Machine-learning estimates, not calculations

| crystal | functional | remark | work of separation [J/m²] |
|---|---|---|---|
| gold(001) on magnesium tungstate (010) | surrogate r2SCAN+rVV10 | this method failed a lab check: a work of adhesion's change between two substrates | 0.57 |
| P63/mcm Ta5N6(0001) on Fd-3m YNi2(111) | surrogate r2SCAN+rVV10 | - | 4.66 |
| film of trivanadium silicide (100) on tin dioxide (100) | surrogate r2SCAN+rVV10 | this method failed a lab check: work of separation | 3.65 |
| film of molybdenum mononitride (10-11) on Pd4Se(110) | surrogate r2SCAN+rVV10 | - | 3.09 |
| film of Ba3Nb2O8(0001) on magnesium germanium phosphide (100) | surrogate r2SCAN+rVV10 | - | 0.31 |
| film of pentatitanium trisilicide (10-10) on trimolybdenum silicide (100) | surrogate r2SCAN+rVV10 | - | 4.37 |
| film of titanium diboride (10-11) on aluminum tantalate (001) | surrogate r2SCAN+rVV10 | this method failed a lab check: work of separation | 1.63 |
| film of PtCoO2(01-12) on Ti3Se4(10-10) | surrogate r2SCAN+rVV10 | - | 1.81 |